Estimated by a model fitted to DFT

| Compound | Theory | W_sep [J/m2] |
|---|---|---|
| TaRu(110)/TbMg(100) stack | ML-predicted r²SCAN+rVV10 | 3.25 |